Estimates from a network trained on simulations for materials that may not exist (not simulated directly).

Within an ML model of the study of adsorption in HSE06+D4 (starting from r2SCAN's structures), the (100) surface of Li$_2$MoO$_4$ (lithium molybdenum oxide) (#5) is found to have an energy of adsorption of CO from the D4-corrected HSE06 hybrid functional of -0.4 eV.

The (010) surface of TiHf$_2$O$_6$ (titanium hafnium oxide) (#65) was studied in ML-r²SCAN, where its E$_{vac}$ − E$_{VBM}$ equals 7.6 eV.

Within ML-r2SCAN+rVV10, SnSe monolayer on a NbS$_2$ electrode is found to have an unrelaxed work of separation W$_{sep}$ of 0.5 J/m^2.

Vanadium on the Zn site in Zn$_2$VN$_3$ (zinc vanadium nitride) (#36) was studied in ML-DD-RSH-CAM (remark: further charges may be stable), where its transition level ε(+1/0) measured from the VBM equals 2.1 eV.

Within ML-PBEsol+SOC, intermetallic HfCuNi (#88) is found to have a resistivity ρ at 300 K of 27 uOhm cm.

Within ML-r2SCAN+rVV10 with HSE06 band edges, tetragonal SnO$_2$(110) with a cubic MgSe$_2$(100) overlayer, lattice match 2 is found to have a valence-band edge of MgSe$_2$ above that of SnO$_2$ of 2.5 eV.

NaCoO$_2$ (sodium cobalt oxide) (#166) was studied in ML-r2SCAN+U, where its shear modulus equals 106 GPa.

Within ML-r2SCAN+U, NiTcF$_6$ (nickel technetium fluoride) (#163) is found to have a m$_h$* of 19 m₀.